Machine-learning estimates for possibly hypothetical materials

## Pr$_4$Ge$_2$Bi$_5$ in P2/m
ML-r²SCAN+rVV10 results
dip reflectance: 48.9 %

## SbIr2 in Cmce
ML-r²SCAN+rVV10 results
T$_{Debye}$: 293 K

## ScRh$_3$Cu$_2$ intermetallic in P6/mmm
ML-r2SCAN results
largest sphere-integrated spin magnetisation: 0.31 μ_B

## Mg$_2$Pt$_4$Co$_2$B (magnesium platinum cobalt boride) in I4/mmm
ML-r2SCAN results
position of the reflectivity dip: 543 nm

## ScMnCo$_2$O$_6$ (scandium manganese cobalt oxide) in R3
ML-HSE06 results
spontaneous magnetization: 0.355 T

## Hg$_2$Bi$_4$GeBr$_8$ in P3m1
ML-HSE06 results
estimated direct band gap: 1.56 eV

## Ba$_2$Sr$_7$As$_5$P$_3$ in P3m1
ML-r²SCAN+rVV10 and r²SCAN results
highest transverse thin-film piezoelectric coefficient e$_{31}$,f: 0.110 C/m2

## Ba$_3$PtZn intermetallic in P2$_1$/m
ML-r2SCAN results
luminous transmittance of a 10 nm thick film: 47.7 %

## Y2AuV3 in Fmmm
ML-r2SCAN results
reflectivity for light of wavelength 650 nm: 54.8 %

## Fm-3m PtSn2(110) on P63/mmc InSe(0001)
ML-r²SCAN+rVV10 results
shortest nearest-neighbor distance across the interface: 3.38 Å

## niobium oxyphosphate (NbO(PO$_4$)) in P$\bar{1}$, La incorporated on the P sublattice
ML-r²SCAN, against HSE06's band edges results
energy separation between the deepest defect level and the nearest band edge: 1.90 eV

## MgIr$_2$ intermetallic in Fd$\bar{3}$m
ML-r2SCAN results
localised surface plasmon Q factor (−ε$_1$/ε$_2$) for 633 nm light: 0.21